Within ML-r²SCAN, monoclinic VMn3As4 (P2/m) is found to have a current spin polarization of 54 %.
monoclinic Sr2NiZn2 (C2/m) was studied in ML-r²SCAN, where its current spin polarization equals 5 %.
Ga3Co6Cu2Si4W5 (Fm-3m) was studied in ML-r²SCAN, where its current spin polarization equals 29 %.
Within ML-r²SCAN, V3WCo2 (P4/mmm) is found to have a current spin polarization of 1 %.
Within ML-r²SCAN, hexagonal HfMnGe (P-62m) is found to have a current spin polarization of 32 %.
Within ML-r²SCAN, orthorhombic As2Ni3B6 (Cmmm) is found to have a current spin polarization of 9 %.
Within ML-r²SCAN, rhombohedral Zn3NbCo8 (R3m) is found to have a current spin polarization of 36 %.
orthorhombic Ce3Al (Cmcm) was studied in ML-r²SCAN, where its current spin polarization equals -36 %.
trigonal Sb4VTe8 (P-3m1) was studied in ML-r²SCAN+rVV10, where its current spin polarization equals -2 %.
Sr8TiFe2Co8 (C2/m) was studied in ML-r²SCAN, where its current spin polarization equals 27 %.
Y6Fe2RhAu2 (Immm) was studied in ML-r²SCAN, where its current spin polarization equals 32 %.
rhombohedral Ta3TiMoSe10 (R3m) was studied in ML-r²SCAN+rVV10, where its current spin polarization equals 5 %.
Within ML-r²SCAN, orthorhombic Hf6MoCo5 (Cmmm) is found to have a current spin polarization of 34 %.
Within ML-r²SCAN, CuCdCr4S8 (Pmc21) is found to have a current spin polarization of 89 %.
rhombohedral Mn2NdZrS6 (R3) was studied in ML-r²SCAN (remark: 4f moments left out), where its current spin polarization equals 100 %.
Within ML-r²SCAN, orthorhombic Ni3CoPd4 (Pmma) is found to have a current spin polarization of 56 %.